Task: estimate the ML-DD-RSH-CAM result for a Se monovacancy in ordered Ba0.5Ca0.5Se in P4/nmm (remark: further charges may be stable).
Answer: E(+1/0) - E_VBM 2.98 eV

Q: What does ML-r2SCAN+rVV10 give for Pbcn CaNb2O6(010) on Cc Ga2Se3(010) (remark: this method failed a lab check)?
A: The ideal work of separation is 0.72 J/m².

Task: estimate the ML-DFT-r2SCAN result for LaCuTe2 in R-3m.
Answer: total (electronic + ionic) dielectric constant 13.7

Task: estimate the ML-HSE06 with spin-orbit coupling where it matters, over all directions result for NaAg3Ti2S6 in P31m.
Answer: electron effective mass 1.36 m₀

Q: What does ML-DFT-r2SCAN give for a neutral Sn monovacancy in Sr4Ca3Sn3N2 in Cmmm (Sn-rich)?
A: The E_form is 2.26 eV.

Q: What does ML-r2SCAN with HSE06 band edges give for a Mg-on-F antisite in CsRb2Mg3F9 in Imma (remark: further charges may be stable)?
A: The E(0/-1) - E_VBM is 7.78 eV.

Task: estimate the ML-r2SCAN+rVV10 with HSE06 band edges result for AlN(11-20) with a Cu3Al(001) overlayer (remark: this method failed a lab check).
Answer: n-SBH 2.89 eV

Task: estimate the ML-DFT-r2SCAN result for KMnP3O9 in P-6c2.
Answer: electron effective mass 0.57 m₀

Q: What does ML-r2SCANh give for trithallium phosphate in P6_3?
A: The electronic contribution to the dielectric constant is 4.04.

Q: What does ML-r2SCAN+rVV10 with HSE06 band edges give for tetragonal ZrO2(100) with a NiSi(001) overlayer (remark: this method failed a lab check)?
A: The n-SBH is 1.25 eV.

Q: What does ML-DFT-r2SCAN give for Sc2Ta4Zn3C3 in C2/c?
A: The estimated band-gap energy is 0.00 eV.

Q: What does ML-HSE06 on a learned potential's paths give for Mg vacancy diffusion in chalcopyrite magnesium germanium diphosphide (ion charge: 2, path: the easiest)?
A: The Em is 0.64 eV.

Q: What does ML-DFT-HSE06 give for the (123) MgAu2F8 surface in I-4 (from the bulk band edges)?
A: The valence band maximum below the vacuum level is 10.89 eV.

Q: What does ML-DFT-HSE06 give for Si0.41Al0.33Ta0.26Ox glass (remark: a learned potential made the glass)?
A: The estimated electronic band gap taking tail states into account is 4.95 eV.

Q: What does ML-DFT-r2SCAN give for a-ZrO2 with a largely disordered Pb3Ti overlayer (remark: a learned potential made the glass; this method failed a lab check)?
A: The eWF is 3.85 eV.

Q: What does ML-r2SCAN+rVV10 give for K4Ti2OCl10 in I4/mmm?
A: The valence-band hole effective mass is 2.49 m₀.

Task: estimate the ML-DFT-r2SCAN result for the (11-20) Pd2HgBi surface in P-6m2.
Answer: WF 4.40 eV

Q: What does ML-DFT-HSE06 give for AgWC2Se4NH5 in P-1?
A: The estimated band-gap energy is 1.51 eV.

Q: What does ML-DFT-r2SCAN give for the (010) MgTa2S4 surface in Imm2?
A: The specific surface energy is 0.73 J/m².

Q: What does ML-DFT-r2SCAN give for amorphous Si97Sc3 oxynitride with 35% N (remark: a learned potential made the glass)?
A: The energy of formation per atom is -2.17 eV atom⁻¹.

Q: What does ML-DFT-r2SCAN give for a dilute Pt dopant in aluminium?
A: The enthalpy of solution from the pure element is -2.11 eV.

Task: estimate the ML-HSEsol result for K2CaTaHgAs5 in P4/mbm.
Answer: estimated band-gap energy 1.16 eV

Task: estimate the ML-r2SCAN+rVV10 result for C9H13N5O6 in P-1.
Answer: valence-band hole effective mass 11.1 m₀

Task: estimate the ML-r2SCAN with HSE06's shift result for Ni0.36S0.34Ge0.3 glass (remark: a learned potential made the glass; this method failed a lab check).
Answer: estimated band gap energy by the Tauc method 1.76 eV